Properties predicted by machine learning for known or invented materials (not first-principles results)

At the ML-HSE06 + SOC level, the interface of Al<sub>0.9375</sub>Ga<sub>0.0625</sub>As<sub>0.875</sub>P<sub>0.125</sub> with GaSb grown on AlAs<sub>0.4375</sub>P<sub>0.5625</sub>(001) (remark: this method failed a lab check) shows a conduction band offset ΔE<sub>c</sub> (positive if lower in Al<sub>0.9375</sub>Ga<sub>0.0625</sub>As<sub>0.875</sub>P<sub>0.125</sub>) of 0.07 eV.
At the ML-HSE06 + SOC level, the interface of In<sub>0.6875</sub>Al<sub>0.3125</sub>As<sub>0.25</sub>Sb<sub>0.75</sub> with InP grown on InP(110) (remark: this method failed a lab check) shows a conduction band offset ΔE<sub>c</sub> (positive if lower in In<sub>0.6875</sub>Al<sub>0.3125</sub>As<sub>0.25</sub>Sb<sub>0.75</sub>) of -0.19 eV.
At the ML-HSE06 + SOC level, the interface of In<sub>0.125</sub>Al<sub>0.875</sub>As with Hg<sub>0.0625</sub>Zn<sub>0.8125</sub>Cd<sub>0.125</sub>Te grown on InAs(001) (remark: this method failed a lab check) shows a conduction band offset ΔE<sub>c</sub> (positive if lower in In<sub>0.125</sub>Al<sub>0.875</sub>As) of 0.43 eV.
At the ML-HSE06 + SOC level, the interface of AlAs<sub>0.125</sub>Sb<sub>0.875</sub> with GaAs grown on In<sub>0.75</sub>Al<sub>0.25</sub>As(001) (remark: this method failed a lab check) shows a conduction band offset ΔE<sub>c</sub> (positive if lower in AlAs<sub>0.125</sub>Sb<sub>0.875</sub>) of -0.88 eV.
At the ML-HSE06 + SOC level, Zn0.6875Mg0.3125Se/GaAs0.8125P0.1875 on GaAs(001) (remark: this method failed a lab check) shows a conduction band offset ΔE<sub>c</sub> (positive if lower in Zn<sub>0.6875</sub>Mg<sub>0.3125</sub>Se) of -0.05 eV.
According to ML-HSE06 + SOC, Si0.6875Ge0.1875Sn0.125/Ge on Ge(110) (remark: this method failed a lab check) has a conduction band offset ΔE<sub>c</sub> (positive if lower in Si<sub>0.6875</sub>Ge<sub>0.1875</sub>Sn<sub>0.125</sub>) of 0.21 eV.
According to ML-HSE06 + SOC, the interface of InAs<sub>0.9375</sub>Sb<sub>0.0625</sub> with In<sub>0.125</sub>Ga<sub>0.875</sub>As<sub>0.5</sub>Sb<sub>0.5</sub> grown on InP(001) (remark: this method failed a lab check) has a conduction band offset ΔE<sub>c</sub> (positive if lower in InAs<sub>0.9375</sub>Sb<sub>0.0625</sub>) of 0.58 eV.
At the ML-HSE06 + SOC level, the interface of AlSb with CdSe grown on InP(001) (remark: this method failed a lab check) shows a conduction band offset ΔE<sub>c</sub> (positive if lower in AlSb) of -1.06 eV.
According to ML-HSE06 + SOC, the interface of In<sub>0.1875</sub>Al<sub>0.8125</sub>As<sub>0.3125</sub>Sb<sub>0.6875</sub> with In<sub>0.5</sub>Ga<sub>0.5</sub>As grown on AlSb(001) (remark: this method failed a lab check) has a conduction band offset ΔE<sub>c</sub> (positive if lower in In<sub>0.1875</sub>Al<sub>0.8125</sub>As<sub>0.3125</sub>Sb<sub>0.6875</sub>) of -1.24 eV.
According to ML-HSE06 + SOC, InP/MgS0.375Se0.625 on GaAs0.125Sb0.875(001) (remark: this method failed a lab check) has a conduction band offset ΔE<sub>c</sub> (positive if lower in InP) of 0.92 eV.
At the ML-HSE06 + SOC level, the interface of Al<sub>0.5625</sub>Ga<sub>0.4375</sub>N with In<sub>0.1875</sub>Al<sub>0.4375</sub>Ga<sub>0.375</sub>N grown on GaN(0001) (remark: this method failed a lab check) shows a conduction band offset ΔE<sub>c</sub> (positive if lower in Al<sub>0.5625</sub>Ga<sub>0.4375</sub>N) of -0.73 eV.
At the ML-HSE06 + SOC level, the interface of Si<sub>0.96875</sub>Ge<sub>0.03125</sub> with GaAs grown on Si<sub>0.5</sub>Ge<sub>0.5</sub>(001) (remark: this method failed a lab check) shows a conduction band offset ΔE<sub>c</sub> (positive if lower in Si<sub>0.96875</sub>Ge<sub>0.03125</sub>) of 0.59 eV.
At the ML-HSE06 + SOC level, the interface of Al<sub>0.3125</sub>Ga<sub>0.6875</sub>As<sub>0.4375</sub>P<sub>0.5625</sub> with In<sub>0.0625</sub>Ga<sub>0.9375</sub>P grown on GaAs(110) (remark: this method failed a lab check) shows a conduction band offset ΔE<sub>c</sub> (positive if lower in Al<sub>0.3125</sub>Ga<sub>0.6875</sub>As<sub>0.4375</sub>P<sub>0.5625</sub>) of -0.11 eV.
According to ML-HSE06 + SOC, MgTe/Zn0.4375Mg0.5625Te on CdSe0.1875Te0.8125(001) (remark: this method failed a lab check) has a conduction band offset ΔE<sub>c</sub> (positive if lower in MgTe) of -0.29 eV.
At the ML-HSE06 + SOC level, the interface of Si<sub>0.59375</sub>Ge<sub>0.40625</sub> with Ge<sub>0.90625</sub>Sn<sub>0.09375</sub> grown on Si<sub>0.25</sub>Ge<sub>0.75</sub>(001) (remark: this method failed a lab check) shows a conduction band offset ΔE<sub>c</sub> (positive if lower in Si<sub>0.59375</sub>Ge<sub>0.40625</sub>) of 0.32 eV.
At the ML-HSE06 + SOC level, the interface of Al<sub>0.375</sub>Ga<sub>0.625</sub>As with Zn<sub>0.75</sub>Cd<sub>0.25</sub>S grown on GaAs<sub>0.4375</sub>P<sub>0.5625</sub>(001) (remark: this method failed a lab check) shows a conduction band offset ΔE<sub>c</sub> (positive if lower in Al<sub>0.375</sub>Ga<sub>0.625</sub>As) of -0.38 eV.
According to ML-HSE06 + SOC, the interface of In<sub>0.6875</sub>Al<sub>0.3125</sub>P with In<sub>0.6875</sub>Al<sub>0.3125</sub>As grown on GaAs(110) (remark: this method failed a lab check) has a conduction band offset ΔE<sub>c</sub> (positive if lower in In<sub>0.6875</sub>Al<sub>0.3125</sub>P) of -0.38 eV.
At the ML-HSE06 + SOC level, the interface of In<sub>0.4375</sub>Ga<sub>0.5625</sub>As with Al<sub>0.625</sub>Ga<sub>0.375</sub>P<sub>0.75</sub>Sb<sub>0.25</sub> grown on GaAs(001) (remark: this method failed a lab check) shows a conduction band offset ΔE<sub>c</sub> (positive if lower in In<sub>0.4375</sub>Ga<sub>0.5625</sub>As) of 0.40 eV.
According to ML-HSE06 + SOC, the interface of AlAs with Si<sub>0.5</sub>Ge<sub>0.40625</sub>Sn<sub>0.09375</sub> grown on GaAs(001) (remark: this method failed a lab check) has a conduction band offset ΔE<sub>c</sub> (positive if lower in AlAs) of -0.09 eV.
At the ML-HSE06 + SOC level, the interface of In<sub>0.5625</sub>Al<sub>0.4375</sub>As with In<sub>0.4375</sub>Al<sub>0.4375</sub>Ga<sub>0.125</sub>As grown on InP(001) (remark: this method failed a lab check) shows a conduction band offset ΔE<sub>c</sub> (positive if lower in In<sub>0.5625</sub>Al<sub>0.4375</sub>As) of 0.01 eV.
At the ML-HSE06 + SOC level, the interface of InAs with In<sub>0.8125</sub>Ga<sub>0.1875</sub>As<sub>0.75</sub>Sb<sub>0.25</sub> grown on InP(001) (remark: this method failed a lab check) shows a conduction band offset ΔE<sub>c</sub> (positive if lower in InAs) of 0.12 eV.
At the ML-HSE06 + SOC level, GaAs0.6875Sb0.3125/Al0.3125Ga0.6875As0.5625Sb0.4375 on GaAs(001) (remark: this method failed a lab check) shows a conduction band offset ΔE<sub>c</sub> (positive if lower in GaAs<sub>0.6875</sub>Sb<sub>0.3125</sub>) of 0.25 eV.
According to ML-HSE06 + SOC, In0.0625Ga0.9375As0.8125P0.1875/InP0.9375Sb0.0625 on InP(001) (remark: this method failed a lab check) has a conduction band offset ΔE<sub>c</sub> (positive if lower in In<sub>0.0625</sub>Ga<sub>0.9375</sub>As<sub>0.8125</sub>P<sub>0.1875</sub>) of 0.00 eV.
According to ML-HSE06 + SOC, In0.25Al0.75P/In0.5625Al0.375Ga0.0625As0.75P0.25 on GaAs(001) (remark: this method failed a lab check) has a conduction band offset ΔE<sub>c</sub> (positive if lower in In<sub>0.25</sub>Al<sub>0.75</sub>P) of 0.12 eV.